Si6H14Cl6N2Pt [R-3m, no. 166] by ML-r2SCAN+rVV10 → electron effective mass m* 1.88 mₑ
TlLi2Ga2(BO3)3 [P2/c, no. 13] by ML-r2SCAN → electron effective mass m* 1.20 mₑ
SiScPO6 [C2, no. 5] by ML-r2SCAN+rVV10, averaged at 300 K → average hole effective mass 4.7 mₑ
monolayer PdSe2 on TiTe2 by ML-r2SCAN+rVV10 with HSE06 band edges (remark: this method failed a lab check) → Schottky barrier height for electrons 1.28 eV
hexagonal MoS2 (0001)/hexagonal Al5C3N (0001), lattice match 2 by ML-r2SCAN+rVV10 with HSE06 band edges → valence band lineup (MoS2 measured from Al5C3N) -0.39 eV
BaZnSnSe4 [P4mm, no. 99] by ML-r2SCAN → shear modulus 14.9 GPa
SrRhRuO6 [P312], Rh and Ru on each other's sites, charge: 0 by ML-r2SCAN → total energy change on exchanging the positions of two nearby atoms 0.14 eV
tetragonal Ca4As2O (001)/tetragonal MoSi2 (001) by ML-r2SCAN+rVV10 (remark: this method failed a lab check) → work of interfacial separation 1.26 J m⁻²
(023)-oriented Sc2CoAs surface [Cm, no. 8] by ML-r2SCAN+rVV10 → workfunction 3.65 eV
K4CoMo4O15 [P-1, no. 2] by ML-r2SCAN+U → compression modulus 32.3 GPa
Sr2Ti3O8 [C2/m, no. 12], Ta atom occupying a Ti lattice site (Ta_{Ti}), at the defect's most favorable μ limit by ML-r2SCAN with HSE06 band edges (remark: further charges may be stable) → energy of defect formation with the Fermi level at the gap centre -1.32 eV
a-AlLaMgON (20.2 at.% Al, 16.9 at.% La, 9.9 at.% Mg, 27.5 at.% O and 25.4 at.% N) by ML-r2SCAN with HSE06's shift (remark: a learned potential made the glass; this method failed a lab check) → estimated Tauc gap energy E_T 3.43 eV
Sr3GeP4 [Pnma, no. 62], Ge–Sr exchange defect, charge: 0 by ML-r2SCAN+rVV10 → total energy change on exchanging the positions of two nearby atoms 3.44 eV
In0.375Ga0.625As0.125Sb0.875/In0.0625Al0.5Ga0.4375Sb on InP(001) by ML-HSE06+SOC (remark: this method failed a lab check) → conduction band lineup (In0.0625Al0.5Ga0.4375Sb measured from In0.375Ga0.625As0.125Sb0.875) 0.29 eV
Fm-3m YB12(100) on P4/nmm LaOCl(001) by ML-r2SCAN+rVV10 (remark: this method failed a lab check) → work of interfacial separation 0.45 J m⁻²
CaCuV2O7 [P21/c] by ML-r2SCAN → shear modulus 37.9 GPa
ErZrRu2 [Fm-3m] by ML-r2SCAN+U → compression modulus 162 GPa
Cu (001)/TiO2 (001) (anatase structure) by ML-r2SCAN+rVV10 (remark: this method failed a lab check) → work of separation (WoS) 1.20 J m⁻²
LaGaO3 [R-3c], O migration by the vacancy mechanism, charge: -2, path: the easiest by ML-r2SCAN on a learned potential's paths → migration energy barrier 0.33 eV
amorphous Bi73Te27 oxide by ML-r2SCAN+rVV10 (remark: a learned potential made the glass) → density (d) 7.70 g cm⁻³
In0.3125Al0.6875N/Al0.125Ga0.875N heterostructure, strained to ZnO (0001) by ML-HSE06+SOC (remark: this method failed a lab check) → valence band lineup (In0.3125Al0.6875N measured from Al0.125Ga0.875N) -0.03 eV
Na (110)/In2O3 (110) (bixbyite structure) by ML-r2SCAN+rVV10 with HSE06 band edges → Schottky barrier height for electrons -0.54 eV
Zn2GaAl3O8 [P21/c, no. 14] by ML-r2SCAN → compression modulus 203 GPa
CsK3CeBeTe6Se4 [P21/m, no. 11] by ML-r2SCAN+rVV10 → compression modulus 20.6 GPa
Sr12Lu2Sc9Nb3O36 [Cmmm, no. 65] by ML-r2SCAN → shear modulus 90 GPa
Sc6GeS3 [P21/m] by ML-r2SCAN → shear modulus 44.4 GPa
Ga3AsTe2Se [Cm] by ML-HSE06 → estimated band gap E_g 1.17 eV
(10-10)-oriented As2AlSi2 surface [P63/mmc, no. 194] by ML-r2SCAN → workfunction 4.70 eV
layered perovskite Ca3Ti2O7 by ML-r2SCAN → shear modulus 81 GPa
hexagonal Nb5N6 (10-10)/rhombohedral TlBiTe2 (10-14) by ML-r2SCAN+rVV10 (remark: this method failed a lab check) → work of interfacial separation 1.91 J m⁻²
Mg11InSi6Pt20 [Amm2, no. 38] by ML-r2SCAN → shear modulus 60 GPa
SrO/single-layer WSe2 interface by ML-r2SCAN with hybrid band edges (remark: a learned potential made the glass; this method failed a lab check) → ΔE_c (SrO relative to WSe2) 2.22 eV